Machine-learning estimates, not calculations

Cu2O (111) on an Al5C3N (0001) substrate; estimated r2SCAN+rVV10; interface separation energy: 1.3 J m-2
F-43m AlP(110) on I-42d CuGaSe2(110); estimated r2SCAN+rVV10; interface separation energy: 1.7 J m-2
NbGa3 (101) on a MgBr2 (0001) substrate; estimated r2SCAN+rVV10 (remark: this method failed a lab check: work of separation); interface separation energy: 0.2 J m-2
SrHg (100) on a BaAgP (10-10) substrate; estimated r2SCAN+rVV10 (remark: this method failed a lab check: work of separation); interface separation energy: 1 J m-2
Ag (111) on a HfTe5 (010) substrate; estimated r2SCAN+rVV10; interface separation energy: 0.7 J m-2
TaC (100) on a HfB2 (0001) substrate; estimated r2SCAN+rVV10; interface separation energy: 4.2 J m-2
HoAs (100) on a Zr3O (0001) substrate; estimated r2SCAN+rVV10; interface separation energy: 2.6 J m-2
CuPd(110) on RhSi(001) (FeSi structure); estimated r2SCAN+rVV10 (remark: this method has passed no lab check, and failed one on pairs that react); work of interfacial separation per unit area: 3.2 J m-2
hexagonal C (0001) on a LaZn5 (0001) substrate; estimated r2SCAN+rVV10; interface separation energy: 0.6 J m-2
Fd-3m HfMo2(100) on P-31m SrSb2O6(10-12); estimated r2SCAN+rVV10 (remark: this method failed a lab check: work of separation); interface separation energy: 4 J m-2
Fm-3m Mg2Ge(110) on F-43m GaAs(110); estimated r2SCAN+rVV10; interface separation energy: 1 J m-2
Ti5Si4 (100) on a Zr3Al3C5 (0001) substrate; estimated r2SCAN+rVV10; interface separation energy: 2.7 J m-2
Os (0001) on an ilmenite-type CaSnO3 (0001) substrate; estimated r2SCAN+rVV10 (remark: this method failed a lab check: work of separation); interface separation energy: 0.6 J m-2
Ca2Pt3O8 (0001) on a BP (111)B substrate; estimated r2SCAN+rVV10; interface separation energy: 2.3 J m-2
LaRh2 (110) on a CdP2 (100) substrate; estimated r2SCAN+rVV10 (remark: this method failed a lab check: work of separation); interface separation energy: 2.1 J m-2
HoRh (110) on a HfSe3 (001) substrate; estimated r2SCAN+rVV10 (remark: this method failed a lab check: work of separation); interface separation energy: 1.8 J m-2